ML estimates for materials that may not exist (not simulated directly).

Calculations on cubic Sr2LuSbO6 (space group Fm-3m) with ML-DFT (r2SCAN) yield an electronic permittivity by r2SCAN of 3.71. Calculations on Os(0001) on ThO2(111) (fluorite structure) with ML-r²SCAN+rVV10 with HSE06 band edges yield an electron barrier of 2.70 eV. With ML-DFT (r2SCAN), we obtain for monoclinic La5Al3Zn2Ga (space group Pm) a predicted band gap of 0.00 eV. With ML-DFT (r2SCAN), we obtain for the (10-11) surface of Co8Se3S13 (space group R3) a work function of 5.32 eV. Calculations on monolayer SnS on TiC(100) with ML-r²SCAN+rVV10 yield a unrelaxed work of separation of 0.70 J/m². Calculations on orthorhombic Zr2Rh3Zn (space group Fmmm) with ML-DFT (r2SCAN) yield a plasma frequency of 3.82 eV. With ML-DFT (r2SCAN), we obtain for the monoclinic CuGePS(010) surface (space group Cc) an ionization potential of 5.16 eV. With ML-hybrid DFT (HSE06), we obtain for tetragonal AmNiAs4IrO14 (space group I4/mmm) a predicted band gap of 1.19 eV.